Surrogate-model predictions for known or invented materials.

ML-r²SCAN run on La2InGe (P21/m) finished: average interband dielectric loss factor ε″ over the 800–2500 nm band = 18.7